Task: estimate the ML-r2SCAN+U result for K5Fe3MoO9 (I-42d).
Answer: mh 13 m0

Task: estimate the ML-hybrid DFT (HSE06) result for LiFe2Cl8 (C2/m).
Answer: estimated energy band gap 0.1 eV

Q: What does ML-r2SCAN with HSE06's shift give for amorphous silicon boron barium oxide (B/(Si+B+Ba) = 0.31, Ba/(Si+B+Ba) = 0.16) (remark: a learned potential made the glass; this method failed a lab check)?
A: The estimated Tauc band gap is 6.7 eV.

Task: estimate the ML-r2SCAN+rVV10 result for tetragonal ZnSiAs2(100) on top of cubic BaSe(100) (remark: this method failed a lab check).
Answer: work of separation W_sep 0.4 J/m2

Task: estimate the ML-DFT (r2SCAN) result for an ErAg2Zn3(30-31) slab (P6/mmm).
Answer: surface formation energy 1.3 J/m2

Q: What does ML-r2SCAN+rVV10 with HSE06 band edges give for a hexagonal MoC(10-11)/hexagonal Si3N4(0001) stack (remark: this method failed a lab check)?
A: The ΦBn is 4.0 eV.

Q: What does ML-r2SCAN+rVV10 give for Tl2BaS2 (R-3m) (at T = 300 K)?
A: The phonon thermal conductivity of the isotopically pure crystal is 1.2 W/(m K).

Task: estimate the ML-r2SCAN with HSE06 band edges result for C on As's site in SrZn2(AsO4)2 (P21/c) (remark: further charges may be stable).
Answer: ε(0/-) − Ev 2.3 eV